Estimates for ideal, clean interfaces

Crystal  Method  Work of separation [J/m²]
cubic NbRuSb(100)/cubic ScPtSb(100) interface  ML-predicted r²SCAN+rVV10  3.67
L12 Ni$_3$Si(111)/MAX-phase V$_2$GaC(0001) interface  ML-predicted r²SCAN+rVV10  5.46